According to ML-r²SCAN, the SnGa4In3Ti2(11-1) surface (space group P2) has a WF of 4.18 eV.